Surrogate-model predictions for known or invented materials

ML-r2SCAN predicts that SiO2/HfO2 (amorphous, oxide dipole layer with Nb/Ra = 50/50) (remark: a learned potential made the glass; this method failed a lab check; the HfO2 is largely crystalline) has a threshold voltage shift of -0.772 V. ML-r2SCAN+rVV10 with HSE06 band edges predicts that a film of InSe (0001) [P63/mmc] on Na2S (110), lattice match 3 has a valence band offset Ev(InSe) − Ev(Na2S) of -0.01 eV. ML-r2SCAN gives monoclinic Rb2BeSi4O10 (P21/c) a me* of 0.49 m_0. ML-r2SCAN+rVV10 predicts that the Cr (110)/O-terminated PtCoO2 (0001) (delafossite structure) interface (remark: this method failed a lab check) has an ideal work of separation (W_sep) of 4.38 J/m2. ML-r2SCAN+U predicts that orthorhombic Mg2Ni5MoO14 (Imm2) has a predicted Eg of 0.58 eV. ML-r2SCAN+rVV10 with HSE06 band edges predicts that single-layer MoSSe (S side down) in contact with TiSe2 (remark: this method failed a lab check) has an n-type barrier height of 1.03 eV. ML-HSE06 gives a substitutional cobalt impurity at the oxygen site (Co_O) in orthorhombic MgZn2O3 (Imm2) (remark: further charges may be stable) an E(+1/0) - E_VBM of 1.90 eV. ML-r2SCAN+rVV10 with HSE06 band edges predicts that the Ni (111)/LaAlO3 (10−14) (rhombohedral perovskite structure) interface has an n-type barrier height of 1.67 eV. ML-r2SCAN+rVV10 gives glassy Pb0.68Ca0.17Al0.15Ox (remark: a learned potential made the glass) a Young's modulus of 38.7 GPa. ML-r2SCAN+rVV10 gives glassy Si-Y-Al-Mg-O-N (cation ratio Si:Y:Al:Mg = 73:11:10:6, N/(N+O) = 0.43) (remark: a learned potential made the glass) an energy of formation of -2.22 eV per atom. ML-r2SCAN gives monoclinic CaLu3MoNO7 (C2/m) a predicted Eg of 1.94 eV. ML-r2SCAN+rVV10 predicts that rhombohedral Bi5Al3Cl12 (R-3c) has a formation energy per atom of -1.34 eV per atom. ML-r2SCAN predicts that GaN (10-10) contacted by GdB2 has an interfacial energy σ of 0.73 J/m2. ML-HSE06 predicts that a tellurium-on-barium antisite defect (Te_Ba) in triclinic Ba2P2TeO9 (P-1) (remark: further charges may be stable) has an E(0/-1) - E_VBM of 3.68 eV. ML-r2SCAN with HSE06 band edges gives AlSb (110) contacted by Fe2B (remark: this method failed a lab check) an n-type barrier height of 0.78 eV. ML-r2SCAN+rVV10 predicts that the Mg3S4O10(OH)2 bilayer (remark: this method failed a lab check) has an interfacial work of separation of 0.296 J/m2. ML-r2SCAN+rVV10 gives a cubic KNbN2(111) slab (Fd-3m) a surface formation energy of 1.39 J/m2. ML-r2SCAN predicts that monoclinic RhInSn3 (C2/m) has a plasma frequency ωp of 3.94 eV. an ML model of a learned potential gives glassy Ge–Te–S (27 at.% Ge, 9 at.% Te and 64 at.% S) a ρ_mass of 2.74 g/cm3. ML-r2SCAN+rVV10 gives glassy tellurium silicon oxide (Si/(Te+Si) = 0.19) (remark: a learned potential made the glass) a Young's modulus of 48.0 GPa. ML-HSE06 gives monoclinic NaGeZr2F11 (C2/m) a clamped-ion dielectric permittivity ε(∞) of 2.38. ML-HSE06 predicts that a substitutional cobalt impurity at the zinc site (Co_Zn) in cubic Zn4P6N12S (I-43m) (remark: further charges may be stable) has an E(0/-1) - E_VBM of 4.34 eV. ML-r2SCAN+rVV10 gives glassy Ti0.39Zn0.35Sn0.21Ga0.05Ox (remark: a learned potential made the glass) a Young's modulus of 113 GPa. ML-r2SCAN+rVV10 predicts that glassy Y-Hf-Zr-O-N (cation ratio Y:Hf:Zr = 48:34:18, N/(N+O) = 0.07) (remark: a learned potential made the glass) has a Young's modulus of 128 GPa. ML-r2SCAN gives a trigonal PrEu2Sc2PO4(0001) slab (P-3m1) a WF of 2.72 eV. ML-r2SCAN and r2SCAN+rVV10 predicts that Sn4Se3S (P-1) has a low-frequency dielectric constant of 29.7. ML-r2SCAN+rVV10 gives monoclinic Sn3TeSe3 (P21/m) a bulk modulus B of 29.1 GPa. ML-r2SCAN+U predicts that monoclinic CaMoF5 (C2/c) has a bulk modulus B of 75 GPa. ML-r2SCAN+rVV10 predicts that rhombohedral Mg3In2Se6 (R-3m) (temperature: 300) has an isotopically pure average lattice thermal conductivity at room temperature (r2SCAN, BTE) of 3.18 W/(m K). ML-r2SCAN+rVV10 gives monoclinic ScIn2AlSe6 (C2/c) a me* of 0.77 m_0. ML-r2SCAN predicts that a-Al2O3 covered by Zr3Cu (remark: a learned potential made the glass; this method failed a lab check) has an effective workfunction Φ_eff of 3.72 eV. ML-r2SCAN+rVV10 predicts that an orthorhombic TaPdPt2(010) slab (Pmmn) has a surface formation energy of 2.52 J/m2.